Sr2NiPd3Ge4 (P-4m2) | ML-DFT-r2SCAN | ωp: 4.78 eV
Ca₉In₉P₂Pd₉Sn₁₀ (Pm, #6) | ML-DFT-r2SCAN | ωp: 3.15 eV